crystal	space group	theory	maximum spin moment within an atomic sphere [μB]
monoclinic Au6Pd2V	C2/m, no. 12	ML-r2SCAN	2.29
orthorhombic As5AuBa2CoCu2	Pnma, no. 62	ML-r2SCAN	1.47
monoclinic CoO5SrTe	C2/c, no. 15	ML-r²SCAN+U	2.48
orthorhombic GdRe4Zn2	Pnnm, no. 58	ML-r2SCAN	7.00
Rb2CrBr4	C2/c	ML-r²SCAN+U+rVV10	3.56
orthorhombic Cr(C2O5)(HCO3)	Pnma, no. 62	ML-r²SCAN+U	2.45
monoclinic AsF6MnSr2	P21/m, no. 11	ML-r²SCAN+U	4.10
trigonal Cl12Cr3Cs3FrMo	P-3, no. 147	ML-r²SCAN+U+rVV10	3.38